formula	symmetry	system	method	E_vac − EF [eV]
hexagonal HfSc	P-6m2	(11-22)-oriented surface	ML-DFT-LDA	3.64